ML-r2SCAN+rVV10 shifted to the HSE06 gap gives Li2CdThSe4 (P2/m) an ideal solar cell efficiency for a 0.5 μm thick absorber with direct absorption only of 7.2 %.

ML-r2SCAN with HSE06 band edges gives antisite antimony on the lanthanum sublattice in Ba2LaSbO6 (R-3) (in the growth limit that most favours this defect) (remark: further charges may be stable) an energy of formation for net charge 0 with the electron chemical potential at the VBM of 0.87 eV.